Ge2OsH6 (Fm-3m) by ML-DFT (r2SCAN) -> E(VB) − E(VB−1) in the spin channel of the valence-band maximum 0.006 eV
In2MoO6 (Pca21, #29) by ML-DFT (r2SCAN) -> lattice vibrational free energy at 1000 K -219 meV per atom